Estimated by a model fitted to DFT

Q: What does estimated HSE06 give for the first-neighbour pair formed by Se substituting for Si and Sb on the Si sublattice in 4H-SiC?
A: The equilibrium binding energy at the valence band's top is -0.91 eV.

Task: estimate the ML-predicted HSE06 result for a K_i interstitial beside the O vacancy in bixbyite In2O3.
Answer: binding energy of the complex formed via v_O(+2) + K_i(+1) → v_O–K_i(+3) -0.59 eV

Q: What does estimated HSE06 give for a lutetium atom occupying an aluminum site paired with a Na_Al substitution in wurtzite AlN?
A: The binding energy (positive if they attract) (between neutral defects) is 0.21 eV.

Task: estimate the surrogate HSE06 result for an In_Hf substitution beside an iron atom occupying a hafnium site in baddeleyite-type HfO2.
Answer: stabilization energy of the pair in Fe_Hf(-1) + In_Hf(-1) → Fe_Hf–In_Hf(-2) -0.15 eV

Q: What does ML-predicted HSE06 give for I on O's site next to interstitial H in monoclinic ZrO2?
A: The Fermi-level-dependent binding energy at the conduction band's bottom is 0.33 eV.

Task: estimate the ML-r2SCAN result for Pt(i) in the 0 charge state in CdTe (zinc-blende).
Answer: kinetic barrier to long-range diffusion 0.61 eV

Task: estimate the estimated HSE06 result for Al on Si's site next to interstitial Na in diamond cubic Si in Fd-3m.
Answer: binding energy (Fermi level at the conduction band's bottom) 0.57 eV

Task: estimate the surrogate r2SCAN result for the +1 state of interstitially diffusing Pd in hexagonal La2O3.
Answer: kinetic barrier to long-range diffusion 0.82 eV